Machine-learning estimates, not calculations

compound & space group & system & functional & remark & result \\
\hline
alpha-quartz SiO2 & P3_221 & defect pair of a Fe atom occupying a Si lattice site and a Be interstitial & ML-estimated HSE06 & shallow levels aren't counted & transition level (+/−) above E_v 6.13 eV \\
theta-Al2O3 & C2/m & Mg on Al's site next to interstitial Co & ML-predicted HSE06 & - & E_bind for neutral defects (energy cost of separating the pair) 5.79 eV \\
fcc Al & - & Al-vacancy-assisted migration of Al-site Ga & estimated r²SCAN & - & migration barrier 0.85 eV \\
rocksalt TiC & - & C-vacancy-assisted migration of C-site Te & ML-predicted r²SCAN & - & migration barrier 5.91 eV \\